# Properties predicted by machine learning for real and hypothetical materials

ML-r2SCAN gives TaZn2LaN4 (R-3) an electron Fröhlich coupling constant of 1.32.